Estimated by a model fitted to DFT

## SnO2 in P42/mnm, vanadium migration by the interstitial mechanism, rutile, charge +5
estimated HSE06 hybrid DFT results
migration barrier: 0.68 eV

## anatase titanium(IV) oxide, interstitial Ta diffusion, charge state +3
ML-predicted r2SCAN meta-GGA results
migration barrier: 1.66 eV

## rutile germanium(IV) oxide, interstitial vanadium diffusion, charge state +3
ML-HSE06 hybrid DFT results
migration barrier: 1.19 eV

## diamond-cubic carbon, V$_\text{C}$-mediated Cd$_\text{C}$ diffusion, charge state +2
ML-predicted HSE06 hybrid DFT results
migration barrier: 8.75 eV

## 4H-carborundum, V$_\text{C}$-mediated K$_\text{C}$ diffusion, charge state +1
ML-HSE06 hybrid DFT results
migration barrier: 4.74 eV

## rock-salt titanium(IV) carbide, V$_\text{C}$-mediated Br$_\text{C}$ diffusion
ML-predicted r2SCAN meta-GGA results
migration barrier: 4.18 eV

## germanium, interstitial Mn diffusion, charge state +1
ML-estimated HSE06 hybrid DFT results
migration barrier: 0.39 eV

## Al2O3 in R-3c, Bi migration by the interstitial mechanism, corundum, charge +3
estimated r2SCAN meta-GGA results
migration barrier: 2.96 eV

## gallium monoarsenide, interstitial Al diffusion, charge state -1
surrogate HSE06 hybrid DFT results
migration barrier: 1.14 eV

## hexagonal boron nitride, interstitial Ge diffusion, charge state -2
surrogate r2SCAN meta-GGA results
migration barrier: 0.55 eV

## bixbyite diindium trioxide, interstitial Ta diffusion, charge state +3
surrogate r2SCAN meta-GGA results
migration barrier: 1.79 eV

## gallium monophosphide, V$_\text{P}$-mediated As$_\text{P}$ diffusion, charge state -1
ML-predicted r2SCAN meta-GGA results
migration barrier: 2.72 eV

## tetragonal tin(II) oxide, interstitial Zr diffusion, charge state +4
surrogate r2SCAN meta-GGA results
migration barrier: 1.28 eV

## aluminium arsenide, V$_\text{As}$-mediated N$_\text{As}$ diffusion, charge state +3
ML-estimated HSE06 hybrid DFT results
migration barrier: 2.24 eV

## wurtzite beryllium monoxide, interstitial Ti diffusion, charge state +4
ML-predicted r2SCAN meta-GGA results
migration barrier: 2.29 eV

## bulk 2H-tungsten(IV) selenide, interstitial Mo diffusion, charge state +2
ML-predicted HSE06 hybrid DFT results
migration barrier: 1.41 eV